Crystal  Functional  Remark  n-type Schottky barrier [eV]
MoSSe monolayer (S side down) contacted by Td-MoTe₂  ML-r2SCAN+rVV10 with HSE06 band edges  this method failed a lab check  0.4
ZrS₂ monolayer contacted by ZrTe₂  ML-r2SCAN+rVV10 with HSE06 band edges  this method failed a lab check  0.3
monolayer TiS3 on Cd(10-10)  ML-r2SCAN+rVV10 with HSE06 band edges  this method failed a lab check  0.2
WS₂ monolayer contacted by Td-MoTe₂  ML-r2SCAN+rVV10 with HSE06 band edges  this method failed a lab check  0.9
monolayer BiOCl on Co(10-10)  ML-r2SCAN+rVV10 with HSE06 band edges  this method failed a lab check  -0.4
monolayer GeSe on Pt3Sn(111)  ML-r2SCAN+rVV10 with HSE06 band edges  this method failed a lab check  1.1
monolayer MoSSe (Se side down) on Rh(110)  ML-r2SCAN+rVV10 with HSE06 band edges  this method failed a lab check  1.0
ZrS₃ monolayer contacted by ZrN(100)  ML-r2SCAN+rVV10 with HSE06 band edges  this method failed a lab check  0.2
monolayer PdSe2 on PdTe2  ML-r2SCAN+rVV10 with HSE06 band edges  this method failed a lab check  1.0
MoSSe monolayer (S side down) contacted by PdTe₂  ML-r2SCAN+rVV10 with HSE06 band edges  this method failed a lab check  0.5
monolayer WSSe (Se side down) on Ag(111)  ML-r2SCAN+rVV10 with HSE06 band edges  this method failed a lab check  0.7
SnSe monolayer contacted by CoSi₂(111)  ML-r2SCAN+rVV10 with HSE06 band edges  this method failed a lab check  1.0
monolayer HfS2 on Mg(10-10)  ML-r2SCAN+rVV10 with HSE06 band edges  this method failed a lab check  0.2
monolayer arsenene on Re(0001)  ML-r2SCAN+rVV10 with HSE06 band edges  this method failed a lab check  0.7
Bi₂Se₃ monolayer contacted by CoSi₂(111)  ML-r2SCAN+rVV10 with HSE06 band edges  this method failed a lab check  -0.6
MoTe₂ monolayer contacted by ZrSiSe  ML-r2SCAN+rVV10 with HSE06 band edges  this method failed a lab check  1.2
BiOCl monolayer contacted by Cd(0001)  ML-r2SCAN+rVV10 with HSE06 band edges  this method failed a lab check  -0.4
monolayer SnS2 on Co(0001)  ML-r2SCAN+rVV10 with HSE06 band edges  this method failed a lab check  0.4
ZrS₃ monolayer contacted by Cu(111)  ML-r2SCAN+rVV10 with HSE06 band edges  this method failed a lab check  0.2
PdS₂ monolayer contacted by PtTe  ML-r2SCAN+rVV10 with HSE06 band edges  this method failed a lab check  0.8
TiS₃ monolayer contacted by Pb(100)  ML-r2SCAN+rVV10 with HSE06 band edges  this method failed a lab check  0.2
InSe monolayer contacted by Cd(0001)  ML-r2SCAN+rVV10 with HSE06 band edges  this method failed a lab check  0.1
PtTe₂ monolayer contacted by TiS₂  ML-r2SCAN+rVV10 with HSE06 band edges  this method failed a lab check  1.0
SnSe monolayer contacted by NiSi₂(111)  ML-r2SCAN+rVV10 with HSE06 band edges  this method failed a lab check  0.8
PdS₂ monolayer contacted by Y(0001)  ML-r2SCAN+rVV10 with HSE06 band edges  this method failed a lab check  1.2
ZrNCl monolayer contacted by Ag(111)  ML-r2SCAN+rVV10 with HSE06 band edges  this method failed a lab check  0.1
α-In₂Se₃ monolayer (octahedral In down) contacted by Co(0001)  ML-r2SCAN+rVV10 with HSE06 band edges  this method failed a lab check  -0.3
MoSi₂N₄ monolayer contacted by As(01-12)  ML-r2SCAN+rVV10 with HSE06 band edges  this method failed a lab check  0.8
WSe₂ monolayer contacted by RuAl(110)  ML-r2SCAN+rVV10 with HSE06 band edges  this method failed a lab check  0.9
ZrNCl monolayer contacted by HfSiS  ML-r2SCAN+rVV10 with HSE06 band edges  this method failed a lab check  0.3
monolayer α-In2Se3 (octahedral In down) on NbC(100)  ML-r2SCAN+rVV10 with HSE06 band edges  this method failed a lab check  -0.5